Estimated by a model fitted to DFT

According to ML-HSE06, a nearest-neighbor pair of a N interstitial and an Al vacancy in wurtzite AlN has a Fermi-level-dependent binding energy at the valence band's top of 3.41 eV. According to ML-predicted HSE06, Ga on In's site next to Te on O's site in bixbyite In2O3 (Ia-3) (remark: shallow levels aren't counted) has a +4/+2 ionization level above the VBM of 0.89 eV. According to estimated HSE06, vanadium in an interstitial position complexed with a vacancy on the oxygen sublattice in magnesia (#225) (remark: shallow levels aren't counted) has a (3+/2+) level relative to the valence band maximum of 2.57 eV. At the ML-HSE06 level, Mo occupying one Al site as a nearest neighbour of an interstitial Cl atom in θ-Al2O3 shows a binding energy of the +1 complex of 0.79 eV. At the surrogate r2SCAN level, Si-site H with an adjacent Si vacancy in charge state -2 in SiC (P63mc) (4H) shows a migration barrier of 4.22 eV. According to ML-estimated HSE06, B occupying one La site and the Al_La substitutional defect side by side in hexagonal La2O3 (remark: shallow levels aren't counted) has a +3/+2 charge-state transition energy above the VBM of 0.43 eV. At the estimated r2SCAN level, migration of interstitial Ag in ZrO2 (P42/nmc) (tetragonal, charge +1) shows a migration barrier of 1.63 eV. According to ML-r2SCAN, interstitially diffusing Te in charge state 0 in HfZrO4 (Pc) (ordered ferroelectric) has an energy barrier for diffusion (excluding formation) of 0.95 eV. According to estimated r2SCAN, diffusing Be interstitials with charge 0 in BN (zinc-blende) has a migration barrier of 1.53 eV. According to ML-HSE06, the S_O-H_i pair in bixbyite Sc2O3 (remark: shallow levels aren't counted) has a ε(+1/-1) referenced to the valence band edge of 3.91 eV. At the ML-estimated HSE06 level, a nearest-neighbor pair of a F interstitial and a missing W atom in 2H-WS2 (P63/mmc) (remark: shallow levels aren't counted) shows a transition level above valence band (-1/-2) of 0.83 eV. According to estimated HSE06, Si incorporated on the O sublattice paired with vanadium at an interstitial site in monoclinic HfO₂ (P2₁/c, No. 14) (remark: shallow levels aren't counted) has a (−/2−) charge transition level above the VBM of 4.83 eV.